Crystal	Method	Interface energy [J/m²]
CdSe(0001) with a NiAs overlayer	ML-r2SCAN meta-GGA	0.81